Machine-learning estimates, not calculations

When orthorhombic IrSi (101) on tetragonal AuI (001) is calculated with ML-estimated r2SCAN+rVV10 (remark: this method failed a lab check: work of separation), the work of separation is 0.4 J/m².
When fcc Al (111) on monoclinic HgCdO2 (11-1) is calculated with ML-estimated r2SCAN+rVV10 (remark: this method failed a lab check: work of separation), the work of separation is 2.6 J/m².
We ran ML-estimated r2SCAN+rVV10 on cubic MgPd (110) on tetragonal CuInS2 (110) (remark: this method failed a lab check: work of separation) and found that its work of separation is 1.44 J/m².
We ran ML-estimated r2SCAN+rVV10 on C15 LuIr2 (100) on tetragonal ZnGa2S4 (100) (remark: this method failed a lab check: work of separation) and found that its work of separation is 1.83 J/m².